Surrogate-model predictions

Formula; Method; Remark; Work of separation [J/m²]
B2 TbMg(100)/hexagonal Nd(0001) stack; ML-estimated r2SCAN+rVV10; -; 1.81
tetragonal Hf3Ge2(100)/hexagonal MgTe(10-10) stack; ML-estimated r2SCAN+rVV10; this method failed a lab check: work of separation; 1.29
orthorhombic CoGe2(111)/cubic Ge(110) stack; ML-estimated r2SCAN+rVV10; this method failed a lab check: work of separation; 1.71
I4/mmm Pt2Si(100) on R-3m PtCoO2(0001); ML-estimated r2SCAN+rVV10; -; 4.73